At the ML-DFT (r2SCAN) level, LaIrSnN (P4/nmm) shows an ε2 at 5 eV excluding the intraband (Drude) term of 8.49.
At the ML-DFT (r2SCAN) level, tetragonal Ni5Pd (#123) shows an elastic stiffness C66 of 71.1 GPa.